## hexagonal Pu6Te2Se (P-62m)
ML-DFT (r2SCAN) results
predicted E_gap: 0.00 eV

## ZnIn2Cu6Pd (P4/mmm)
ML-DFT (r2SCAN) results
compression modulus: 132 GPa

## B10H14Br2Mo (P-1)
ML-r2SCAN+rVV10 results
effective mass of a hole (m*h): 12.0 m_0

## tetragonal WBi3(211) (P42/mmc)
ML-DFT (r2SCAN) results
E_vac − EF: 4.04 eV

## Na3SbO4 (C2)
ML-DFT (r2SCAN) results
direction-averaged coefficient of linear thermal expansion (CLTE) at 300 K: 20.0 10⁻⁶/K

## triclinic Y(NH3)Br3(-111) (P-1), from the bulk band edges
ML-r2SCAN+rVV10 results
IP: 7.19 eV

## Ca7(CN2)3F8 (R-3m)
ML-DFT (r2SCAN) results
E_form: -2.61 eV atom⁻¹

## LiDy2AgBi2Te7 (P1), F on Te's site, in the growth that favours it most
ML-r2SCAN+rVV10 with HSE06 band edges results
remark: further charges may be stable
energy of defect formation with the Fermi level at the gap centre: 1.66 eV